a-Hf0.6Sc0.4O1.8 gate dielectric on 1L MoS2 by ML-r2SCAN with hybrid band edges (remark: a learned potential made the glass; this method failed a lab check) -> CBO (Hf0.6Sc0.4O1.8 relative to MoS2) 2.54 eV
a-Ti0.8Hf0.2O2 gate dielectric on 4H-SiC by ML-r2SCAN with hybrid band edges (remark: a learned potential made the glass; this method failed a lab check) -> CBO (Ti0.8Hf0.2O2 relative to 4H-SiC) -0.30 eV
a-Ga2O3 gate dielectric on 1L MoS2 by ML-r2SCAN with hybrid band edges (remark: a learned potential made the glass; this method failed a lab check) -> CBO (Ga2O3 relative to MoS2) 0.15 eV
amorphous Hf0.8Sc0.2O1.9 on Ga2AsP by ML-r2SCAN with hybrid band edges (remark: a learned potential made the glass; this method failed a lab check) -> CBO (Hf0.8Sc0.2O1.9 relative to Ga2AsP) 1.68 eV
amorphous InNbO4 on monolayer MoS2 by ML-r2SCAN with hybrid band edges (remark: a learned potential made the glass; this method failed a lab check) -> CBO (InNbO4 relative to MoS2) 0.49 eV
a-Ca0.9Zr0.1O1.1 gate dielectric on Si by ML-r2SCAN with hybrid band edges (remark: a learned potential made the glass; this method failed a lab check) -> CBO (Ca0.9Zr0.1O1.1 relative to Si) 1.20 eV
a-HfMgO3 gate dielectric on 1L WS2 by ML-r2SCAN with hybrid band edges (remark: a learned potential made the glass; this method failed a lab check) -> CBO (HfMgO3 relative to WS2) 2.60 eV
a-Zr0.7Sb0.3O2.15 gate dielectric on 4H-SiC by ML-r2SCAN with hybrid band edges (remark: a learned potential made the glass; this method failed a lab check) -> CBO (Zr0.7Sb0.3O2.15 relative to 4H-SiC) 0.17 eV